Compound, Symmetry, System, Functional, Remark, Result
Pd₃Hf/SiO₂, -, -, ML-DFT-r2SCAN, a learned potential made the glass; this method failed a lab check, metal gate effective work function 4.3 eV
PaCa₂Cs₃S₆, #12, -, ML-r²SCAN+rVV10, -, valence-band hole effective mass 2.7 m_e
K2Pd(CN)4, P21/c, "(010) surface, from the bulk band edges", ML-DFT-r2SCAN, -, ionization potential 6.7 eV
In4SnTe5, I4/mmm, -, ML-DFT-r2SCAN, without LO-TO splitting, ω_max(Γ) 124 cm⁻¹